Machine-learning estimates for known or invented materials (not calculations):

- rhombohedral Ca2BrCl3 [#166], Cl vacancy defect (Vac_Cl): ML-DD-RSH-CAM (remark: further charges may be stable) transition level above valence band (+1/0) 5.83 eV
- Fm-3m ScN(100) with a P21212 Pd7Se4(010) overlayer: ML-r2SCAN+rVV10 (remark: this method failed a lab check) work of separation 1.56 J/m²
- Hf0.9Lu0.1O1.19N0.51 on a GaN substrate: ML-r2SCAN with hybrid band edges (remark: a learned potential made the glass; this method failed a lab check) electron barrier 1.10 eV
- orthorhombic AgZrSnF7 [#53]: ML-GW (G0W0 from r2SCAN) estimated band gap 6.24 eV
- monoclinic gallium tantalate [#13]: ML-DFT (r2SCAN) static dielectric constant 21.1
- Al5Mg4 [P63/mcm]: ML-DFT (r2SCAN) plasma frequency 6.33 eV
- α-magnesium antimonide, substitutional N impurity at the Sb site (N_Sb), growth conditions giving the lowest defect formation energy: ML-r2SCAN+rVV10 with HSE06 band edges (remark: further charges may be stable) formation energy with Fermi level in mid gap 1.52 eV
- PbZr0.75Ti0.25O3–Sr0.5Pb0.5Hf0.75Ti0.25O3 heterointerface, pseudomorphic on K0.5Ag0.5Nb0.75Sb0.25O3(001): an ML model of a dielectric-dependent hybrid + SOC (remark: this method failed a lab check) electron barrier from the first layer into the second 0.34 eV
- Al2O3 with an InNi overlayer, with 7 interfacial O atoms per nm²: ML-DFT (r2SCAN) (remark: a learned potential made the glass; this method failed a lab check) effective work function 5.19 eV
- trigonal BGdTe2 [#164]: ML-r2SCAN+rVV10 formation energy -0.77 eV/atom
- Nb0.8Ca0.2O2.2 on a Si substrate: ML-r2SCAN with hybrid band edges (remark: a learned potential made the glass; this method failed a lab check) electron barrier 0.37 eV
- orthorhombic NaMgSF [#62]: ML-DFT (r2SCAN) electronic permittivity by r2SCAN 2.96